Estimates, from a fitted model

Columns: ML-estimated melting point [K]; ML-estimated bulk modulus B [gigapascals]; ML-estimated modulus of rigidity [GPa]; ML-estimated Debye θ [K]
BSI: 642 13 8.0 164
OSc2: 2242 120 69 538
Sn<sub>3</sub>VF<sub>17</sub>: 579 23 17.9 283
FMn<sub>3</sub>: 1532 100 55 396
CoICl<sub>3</sub>: 480 15 8.2 150
Zr<sub>3</sub>As<sub>4</sub>: 1996 120 61 338
Rb<sub>2</sub>LaBr<sub>5</sub>: 914 16 8.1 146
tetragonal Ag<sub>2</sub>Mo (I4/mmm): 1426 140 52 279
Li<sub>0.1</sub>Ni<sub>0.9</sub>O: 1942 180 87 601
Hf<sub>3</sub>Sb<sub>2</sub>S<sub>2</sub>: 1820 90 47.7 246
Ni<sub>0.88</sub>Cu<sub>0.12</sub>Co<sub>2</sub>Te<sub>4</sub>: 1090 75 34.4 238
AgSnF<sub>3</sub>: 574 28 10.2 165
ZnGe<sub>2</sub>: 647 65 33.2 297
Tb<sub>26</sub>In<sub>9</sub>Pd<sub>8</sub>: 1320 61 26.5 184
K<sub>3</sub>BiBr<sub>6</sub>: 771 13 6.5 134
As3Ta4: 2103 140 79 298
FeI3: 619 13 7.8 120
Cd<sub>4</sub>Sb<sub>2</sub>O: 872 54 18.4 162
Rb<sub>3</sub>PrBr<sub>6</sub>: 975 13 6.2 126
NdEuO<sub>3</sub>: 2455 140 63 374
Al<sub>2</sub>FeS<sub>4</sub>: 1482 59 29.7 366
orthorhombic Gd<sub>6</sub>Ru<sub>2</sub>Ge (Immm): 1328 59 27.4 191
V2Mo5: 2420 240 103 449
Pr<sub>26</sub>In<sub>9</sub>Ni<sub>8</sub>: 1026 46 20.0 179